ML estimates (not simulated directly)

* monolayer h-BN on Ag(110): ML-r2SCAN+rVV10 ideal work of separation (unrelaxed) 0.39 J m⁻²
* monolayer GaS supported on ZrSiTe: ML-r2SCAN+rVV10 ideal work of separation (unrelaxed) 0.24 J m⁻²
* monolayer h-BN on Ti(0001): ML-r2SCAN+rVV10 ideal work of separation (unrelaxed) 1.80 J m⁻²
* monolayer WSi2N4 on As(01-12): ML-r2SCAN+rVV10 ideal work of separation (unrelaxed) 0.33 J m⁻²
* monolayer GaTe supported on Zn(10-10): ML-r2SCAN+rVV10 ideal work of separation (unrelaxed) 0.32 J m⁻²
* monolayer Sb2Te3 supported on Sn(101): ML-r2SCAN+rVV10 ideal work of separation (unrelaxed) 0.44 J m⁻²
* monolayer ZrNCl supported on ZrSiTe: ML-r2SCAN+rVV10 ideal work of separation (unrelaxed) 0.22 J m⁻²
* monolayer ZrNCl supported on TiS2: ML-r2SCAN+rVV10 ideal work of separation (unrelaxed) 0.23 J m⁻²
* monolayer WSi2N4 supported on Td-MoTe2: ML-r2SCAN+rVV10 ideal work of separation (unrelaxed) 0.27 J m⁻²
* monolayer SnS2 supported on Co(10-10): ML-r2SCAN+rVV10 ideal work of separation (unrelaxed) 5.77 J m⁻²
* monolayer GeS on Pd(111): ML-r2SCAN+rVV10 ideal work of separation (unrelaxed) 2.32 J m⁻²
* monolayer SnS2 on ZrSiS: ML-r2SCAN+rVV10 ideal work of separation (unrelaxed) 0.24 J m⁻²
* monolayer HfS2 supported on In(101): ML-r2SCAN+rVV10 ideal work of separation (unrelaxed) 0.50 J m⁻²
* monolayer h-BN supported on Sb(01-12): ML-r2SCAN+rVV10 ideal work of separation (unrelaxed) 0.29 J m⁻²
* monolayer α-In2Se3 (octahedral In down) supported on Bi(01-12): ML-r2SCAN+rVV10 ideal work of separation (unrelaxed) 0.38 J m⁻²
* monolayer h-BN supported on Sc(0001): ML-r2SCAN+rVV10 ideal work of separation (unrelaxed) 1.52 J m⁻²